Estimates for ideal, clean interfaces

crystal & functional & remark & work of separation per unit area [J/m^2] \\
\hline
Fm-3m ZrC(100) on P41212 TeO2(101) & ML-predicted r²SCAN+rVV10 & this method failed a lab check: work of separation & 1.45 \\
Fm-3m DyH2(111) on P63mc ZnS(10-10) [4H polytype] & ML-predicted r²SCAN+rVV10 & this method failed a lab check: work of separation & 1.24 \\
trigonal AgScSe2(10-10) deposited on cubic NaCl(100) & ML-predicted r²SCAN+rVV10 & - & 0.38 \\
P63/mmc Tc(10-11) on Pnma YCuS2(100) & ML-predicted r²SCAN+rVV10 & this method failed a lab check: work of separation & 2.07 \\
cubic LuPd(100) deposited on cubic TaC(100) & ML-predicted r²SCAN+rVV10 & - & 2.65 \\
pyrite-type CuS2(100) deposited on fcc Pt(111) & ML-predicted r²SCAN+rVV10 & - & 1.97 \\
tetragonal Co2B(101) deposited on hexagonal Be(10-10) & ML-predicted r²SCAN+rVV10 & - & 4.51 \\
C49 ZrSi2(001) deposited on tetragonal CuAu(101) & ML-predicted r²SCAN+rVV10 & - & 2.66 \\